Calculated results with some random noise added

Crystal; Case; Theory; Migration barrier (within the (0 0 1) plane) [eV]
BN; Cu on interstitial sites [0], hexagonal, unpaired electrons: 1; approximate HSE06; 0.12